Estimates for ideal, clean interfaces

Task: estimate the ML-estimated r²SCAN+rVV10 result for the scheelite-type LiYF₄(101)/Re(0001) interface (remark: this method failed a lab check: a work of adhesion's change between two substrates).
Answer: separation work 0.49 J m-2

Q: What does ML-estimated r²SCAN+rVV10 give for a Ti₅Si₃(101̄0) [P6₃/mcm]/LaN(100) [Fm3̄m] stack (remark: this method failed a lab check: work of separation)?
A: The ideal work of separation (W_sep) is 2.58 J m-2.

Q: What does ML-estimated r²SCAN+rVV10 give for an AuZn(110) [Pm3̄m]/PtS₂(0001) [P3̄m1] stack (remark: this method failed a lab check: work of separation)?
A: The ideal work of separation (W_sep) is 0.72 J m-2.

Task: estimate the ML-estimated r²SCAN+rVV10 result for a LiPd(101̄1) [P6̄m2]/Cu₁₅Si₄(110) [I4̄3d] stack.
Answer: ideal work of separation (W_sep) 2.89 J m-2

Task: estimate the ML-estimated r²SCAN+rVV10 result for a Ta₂B(001) [I4/mcm]/HoHg(100) [Pm3̄m] stack.
Answer: ideal work of separation (W_sep) 3.47 J m-2

Q: What does ML-estimated r²SCAN+rVV10 give for the caesium chloride-type RuSi(110)/Cu₃Au(111) interface (remark: this method has passed no lab check, and failed one on pairs that react)?
A: The separation work is 3.03 J m-2.

Task: estimate the ML-estimated r²SCAN+rVV10 result for a Zr₃Al₃C₅(0001) [P6₃/mmc]/AuSn(101̄0) [P6₃/mmc] stack.
Answer: ideal work of separation (W_sep) 2.05 J m-2

Task: estimate the ML-estimated r²SCAN+rVV10 result for a MgCO₃(101̄4) [R3̄c]/SrAgP(0001) [P6₃/mmc] stack.
Answer: ideal work of separation (W_sep) 0.74 J m-2